Output of a DFT surrogate for materials that may not exist (not simulated directly):

formula	method	remark	result
MgGeP2(001) [I-42d] grown on SnTe(100) [Fm-3m]	ML-r²SCAN+rVV10	this method failed a lab check	interface separation energy 0.86 J m-2
HfPt3/InGaAs2(110) contact	ML-r²SCAN with HSE06 band edges	this method failed a lab check	Schottky barrier height for electrons -0.07 eV
ScBiTe3 (2L)	ML-r²SCAN+rVV10	this method failed a lab check	separation work 0.286 J m-2
CuI(111)B [F-43m] grown on KDyS2(10-14) [R-3m]	ML-r²SCAN+rVV10	this method failed a lab check	interface separation energy 0.68 J m-2